# A fitted model's guesses for possibly hypothetical materials (not calculations)

| crystal | theory | remark | mass per unit volume [g/cm3] |
|---|---|---|---|
| amorphous Ge82Ga18 oxide | ML-r2SCAN+rVV10 | a learned potential made the glass | 3.82 |
| amorphous 66.7HfO2-18Sc2O3-15.3La2O3 (mol%) | ML-r2SCAN+rVV10 | a learned potential made the glass | 7.33 |